ML-DFT-HSE06 gives As2CdFr4 (space group No. 166) an electronic contribution to the dielectric constant of 5.40.

ML-DFT-HSE06 predicts that Al6LaS12Y (space group No. 4) has an electronic contribution to the dielectric constant of 4.84.

ML-DFT-HSE06 predicts that As2O4S5Sb4 (space group No. 1) has an electronic contribution to the dielectric constant of 6.24.

ML-r2SCAN and r2SCAN+rVV10 predicts that Be4CdTe5 (space group No. 82) has an electronic contribution to the dielectric constant of 7.09.

ML-r2SCAN+U gives TaVO5 (space group Pnma) an electronic contribution to the dielectric constant of 4.33.

ML-r2SCAN and r2SCAN+rVV10 predicts that CCl7Tc (space group No. 14) has an electronic contribution to the dielectric constant of 3.61.

ML-DFT-HSE06 gives CdFeRhO4 (space group Imma) an electronic contribution to the dielectric constant of 5.46.

ML-DFT-HSE06 gives BiI8O8Pr7 (space group No. 99) an electronic contribution to the dielectric constant of 4.68.

ML-DFT-r2SCAN gives BaPRb (space group No. 194) an electronic contribution to the dielectric constant of 7.07.

ML-r2SCAN and r2SCAN+rVV10 predicts that CsNaPb2Br6 (space group P-4m2) has an electronic contribution to the dielectric constant of 4.11.

ML-DFT-r2SCAN gives AlAsCd3Hg4S7 (space group No. 160) an optical dielectric constant calculated with r2SCAN of 7.71.

ML-DFT-HSE06 gives CaO4Yb2 (space group No. 227) an electronic contribution to the dielectric constant of 3.31.

ML-DFT-HSE06 predicts that C13H17N3OS (space group No. 2) has an electronic contribution to the dielectric constant of 2.87.

ML-DFT-HSE06 predicts that KNpO6Ta (space group No. 74) has an electronic contribution to the dielectric constant of 4.00.

ML-DFT-HSE06 gives Be3Ge3Mn4O12Se (space group No. 218) an electronic contribution to the dielectric constant of 3.16.

ML-DFT-HSE06 predicts that Ba2O8Ti3 (space group No. 35) has an electronic contribution to the dielectric constant of 4.37.

ML-DFT-r2SCAN gives C3Cd3F4Na4O9 (space group No. 188) an optical dielectric constant calculated with r2SCAN of 2.48.

ML-r2SCAN0 predicts that K6NaBe4TlF16 (space group P-1) has an electronic contribution to the dielectric constant of 1.97.

ML-DFT-r2SCAN gives GeSSb (space group No. 17) an optical dielectric constant calculated with r2SCAN of 9.8.

ML-DFT-r2SCAN predicts that As3In3S11Se6Sn3 (space group No. 4) has an optical dielectric constant calculated with r2SCAN of 6.59.

ML-DFT-HSE06 gives F6KV (space group No. 148) an electronic contribution to the dielectric constant of 2.26.

ML-DFT-r2SCAN gives GaNbO3 (space group No. 29) an optical dielectric constant calculated with r2SCAN of 6.71.

ML-DFT-r2SCAN gives C3H5N13O2 (space group C2/c) an optical dielectric constant calculated with r2SCAN of 2.80.

ML-DFT-r2SCAN gives C18H12N4O4 (space group No. 2) an optical dielectric constant calculated with r2SCAN of 3.31.